Formula  Space group  System  Theory  Remark  Result
Hf5GaMg3  P63/mcm  Ga and Mg on each other's sites, charge: 0  ML-r²SCAN  -  energy to exchange two nearby atoms 0.63 eV
monoclinic MgSrO2  C2/c  -  ML-r²SCAN  -  hole mass 2.87 m_e
monoclinic Sc4GaGe3  P2_1/m  -  ML-r²SCAN  -  bulk modulus 93 GPa
ScB12 on ZnTe(001)  -  -  ML-r²SCAN  -  interface energy 1.58 J/m²
amorphous Ga90La10 oxide  -  -  ML-r²SCAN with HSE06's shift  a learned potential made the glass; this method failed a lab check  predicted Tauc gap 3.76 eV
amorphous La50Ti30Si20 oxide  -  -  ML-r²SCAN  a learned potential made the glass  predicted gap with tail states 3.64 eV
triclinic Co3B12Mo2W11  P1  -  ML-r²SCAN  -  shear modulus 202 GPa
monoclinic Mg7Po8  C2/m  -  ML-r²SCAN  -  energy of formation -0.66 eV per atom
thortveitite-type In2Si2O7  -  Ga_Si center  ML-r²SCAN with HSE06 band edges  further charges may be stable  transition level above valence band (0/-1) 1.43 eV
triclinic Cs6K3Ag2GeP5  P-1  -  ML-r²SCAN+rVV10  -  mean electron mass 0.67 electron masses
triclinic KTlGeSeS2  P-1  (100) surface plane  ML-r²SCAN+rVV10  -  ionization potential 5.21 eV
amorphous Ga15.9Ge12.4Zn11.6O60.2  -  -  ML-r²SCAN+rVV10  a learned potential made the glass  formation energy -1.81 eV/atom